Estimates for ideal, clean interfaces

surrogate r2SCAN+rVV10 run on LuNiSb(110) on Cu2HgSiTe4(110) finished: work of separation per unit area = 1.33 J m⁻²
surrogate r2SCAN+rVV10 run on Nb5Te4(110) on Cd(10-11) finished: work of separation per unit area = 0.89 J m⁻²
surrogate r2SCAN+rVV10 run on CoPt(101) on FePd(001) finished: work of separation per unit area = 4.7 J m⁻²
surrogate r2SCAN+rVV10 run on film of Ti(0001) on CuAl2-type W2B(101) (remark: this method has passed no lab check, and failed one on pairs that react) finished: interface separation energy = 5.79 J m⁻²
surrogate r2SCAN+rVV10 run on Ca4As2O(001) on LiF(100) finished: work of separation per unit area = 0.43 J m⁻²
surrogate r2SCAN+rVV10 run on Ti(10-10) on Cd2GeAs4(100) (remark: this method failed a lab check: work of separation) finished: work of separation per unit area = 3.37 J m⁻²
surrogate r2SCAN+rVV10 run on I41md NbAs(001) on I4/mmm NbPd3(101) finished: work of separation per unit area = 4.76 J m⁻²
surrogate r2SCAN+rVV10 run on PdCu3(111) on BeF2(10-10) (remark: this method failed a lab check: work of separation) finished: work of separation per unit area = 0.55 J m⁻²
surrogate r2SCAN+rVV10 run on Fm-3m NiSi2(111) on Pnma HfSi(001) finished: work of separation per unit area = 2.88 J m⁻²
surrogate r2SCAN+rVV10 run on SnO2(101) on In6WO12(0001) finished: work of separation per unit area = 1.37 J m⁻²
surrogate r2SCAN+rVV10 run on MoSi2(110) on Lu(0001) finished: work of separation per unit area = 3.46 J m⁻²
surrogate r2SCAN+rVV10 run on P4/mmm CuAu(110) on R-3m Bi(0001) finished: work of separation per unit area = 1.16 J m⁻²
surrogate r2SCAN+rVV10 run on film of Pb(001) on calcite-type MgCO3(10−14) (remark: this method failed a lab check: a work of adhesion's change between two substrates) finished: interface separation energy = 0.32 J m⁻²
surrogate r2SCAN+rVV10 run on Pnnm CuSe2(101) on Cmcm SrSn(001) finished: work of separation per unit area = 1.62 J m⁻²
surrogate r2SCAN+rVV10 run on BaAg5(0001) on TaP(101) finished: work of separation per unit area = 2.03 J m⁻²
surrogate r2SCAN+rVV10 run on YB4(100) on rhombohedral Al2O3(0001) (remark: this method failed a lab check: work of separation) finished: work of separation per unit area = 2.51 J m⁻²
surrogate r2SCAN+rVV10 run on Os(10-11) on BaAgP(10-12) (remark: this method failed a lab check: work of separation) finished: work of separation per unit area = 2.62 J m⁻²
surrogate r2SCAN+rVV10 run on Fm-3m Au(110) on R-3c CaCO3(10-14) (remark: this method failed a lab check: work of separation) finished: work of separation per unit area = 0.6 J m⁻²
surrogate r2SCAN+rVV10 run on Fm-3m Au(111) on I4/mmm HfH2(112) finished: work of separation per unit area = 2.67 J m⁻²
surrogate r2SCAN+rVV10 run on Im-3m Mo(110) on Pnma YCrO3(001) (remark: this method failed a lab check: work of separation) finished: work of separation per unit area = 2.62 J m⁻²
surrogate r2SCAN+rVV10 run on PtSi(100) on RbH(100) (remark: this method failed a lab check: work of separation) finished: work of separation per unit area = 1.03 J m⁻²
surrogate r2SCAN+rVV10 run on P4/mmm PdHg(101) on P4/nmm SrHCl(001) (remark: this method failed a lab check: work of separation) finished: work of separation per unit area = 0.35 J m⁻²
surrogate r2SCAN+rVV10 run on Fd-3m LaRu2(111) on R-3m Sr3V2O8(0001) (remark: this method failed a lab check: work of separation) finished: work of separation per unit area = 1.71 J m⁻²
surrogate r2SCAN+rVV10 run on film of Al(001) on rock salt-type VC(110) (remark: this method has passed no lab check, and failed one on pairs that react) finished: interface separation energy = 3.65 J m⁻²
surrogate r2SCAN+rVV10 run on ThRh3(100) on OsP2(101) (remark: this method failed a lab check: work of separation) finished: work of separation per unit area = 4.22 J m⁻²
surrogate r2SCAN+rVV10 run on NaN3(11-20) on HfS2(0001) finished: work of separation per unit area = 0.26 J m⁻²
surrogate r2SCAN+rVV10 run on LaPb3(100) on NbSe3(001) finished: work of separation per unit area = 1.45 J m⁻²
surrogate r2SCAN+rVV10 run on Gd2BiO2(001) on Pt3Si(11-1) finished: work of separation per unit area = 3.12 J m⁻²
surrogate r2SCAN+rVV10 run on V2GaC(0001) on Ti2N(110) finished: work of separation per unit area = 3.88 J m⁻²
surrogate r2SCAN+rVV10 run on Pt6Si5(001) on LaB6(111) finished: work of separation per unit area = 2.33 J m⁻²
surrogate r2SCAN+rVV10 run on film of Fe(110) on ZrO2(210) (polar orthorhombic hafnia type) (remark: this method failed a lab check: a work of adhesion's change between two substrates) finished: interface separation energy = 1.41 J m⁻²
surrogate r2SCAN+rVV10 run on AlN(11-20) on LiCoO2(0001) finished: work of separation per unit area = 1.24 J m⁻²